| Compound | Symmetry | System | Theory | Remark | Result |
|---|---|---|---|---|---|
| melt-quenched amorphous Ge₅₄S₄Se₂₀Te₂₂ | - | - | ML-r2SCAN+rVV10 | a learned potential made the glass | density 5.09 g/cm³ |
| melt-quenched amorphous As₂₅Ge₄S₂₈Se₃₂Si₁₁ | - | - | ML-hybrid DFT (HSE06) | a learned potential made the glass | predicted gap without tail states 2.63 eV |
| K₃CaIr₆O₁₉ | No. 146 | neutral vacant O site, O-rich | ML-DFT (r2SCAN) | - | formation energy 0.13 eV |
| Ti3O4(SO4)2 | Cccm | - | ML-r2SCAN+U and HSE06 | - | static dielectric constant 18.1 |
| Cd2Si2N3P | P21/c | - | ML-DFT (r2SCAN) | without LO-TO splitting | highest zone-center phonon frequency 918 cm-1 |
| melt-quenched amorphous Si₀.₆₅Hf₀.₃₅OxNy (N/(N+O) = 0.39) | - | - | ML-r2SCAN+rVV10 | a learned potential made the glass | Young's modulus 136 GPa |
| hexagonal TaB₂(101̄1) deposited on cubic Ca(110) | - | - | ML-r2SCAN+rVV10 | this method failed a lab check | work of separation 2.01 J/m² |
| NaHf₂B₃N₆ | No. 15 | - | ML-DFT (PBEsol) | - | shear modulus 58 GPa |
| AuNa2O6 | Ibam | - | ML-hybrid DFT (HSE06) | - | predicted band gap 1.37 eV |
| K₄LaNp₃O₁₂ | No. 12 | - | ML-r2SCAN+U | - | mean electron effective mass 7.0 m_e |
| Tl₅Se₂I | No. 140 | - | ML-r2SCAN+rVV10 | without LO-TO splitting | highest zone-center phonon frequency 130 cm-1 |
| RbHSeO₄ (rubidium hydrogen selenate) | No. 14 | - | ML-DFT (r2SCAN) | - | electronic permittivity 2.35 |